Estimates, from a fitted model

# ML-estimated incompressibility [GPa]
Mg₀.₀₄Fe₀.₉₆O = 160
Mn3Si21Ge10 = 100
Ce1 Cu4 Ga12 = 90
Fe1.71Mg0.29SiO4 = 150
O4 Pb2 Te1 = 33
As15 Cu2 Fe3 Gd2 = 100
Ba4PrPb3O12 = 120
Sr4LiSb3O12 = 130